formula, method, remark, n-type Schottky barrier [eV]
TiNi3 on top of In2AsP(110), ML-r²SCAN with HSE06 band edges, this method failed a lab check, -0.1
"Ru2P on top of Si(111), with segregated Mo", ML-r²SCAN with HSE06 band edges, this method failed a lab check, 0.5
Ti2Cu3 on SiGe(001), ML-r²SCAN with HSE06 band edges, this method failed a lab check, 0.5
Ir2Si on GaN(000-1), ML-r²SCAN with HSE06 band edges, this method failed a lab check, 0.6
Gd5Si3 on top of ZnO(10-10), ML-r²SCAN with HSE06 band edges, this method failed a lab check; 4f levels left out, -0.3
ZrMo2 on top of SiGe(110), ML-r²SCAN with HSE06 band edges, this method failed a lab check, 0.5
ZrPt3 on top of BeTe(001), ML-r²SCAN with HSE06 band edges, this method failed a lab check, 1.9
VNi3 on Si(001), ML-r²SCAN with HSE06 band edges, this method failed a lab check, 0.5
Hf on top of diamond(110), ML-r²SCAN with HSE06 band edges, this method failed a lab check, 4.3
Zr2Ga on AlP(110), ML-r²SCAN with HSE06 band edges, this method failed a lab check, 0.5
NbB on top of GaSb(100), ML-r²SCAN with HSE06 band edges, this method failed a lab check, 0.5
"TiZn3 on Si(001), with segregated F", ML-r²SCAN with HSE06 band edges, this method failed a lab check, 0.3
MgB2 on top of AlGaN2(000-1), ML-r²SCAN with HSE06 band edges, this method failed a lab check, 1.1
TaSi2 on top of GaN(0001), ML-r²SCAN with HSE06 band edges, this method failed a lab check, 0.7
AuGa2 on top of ZnO(0001), ML-r²SCAN with HSE06 band edges, this method failed a lab check, -0.2
TiSb2 on top of AlN(10-10), ML-r²SCAN with HSE06 band edges, this method failed a lab check, 2.2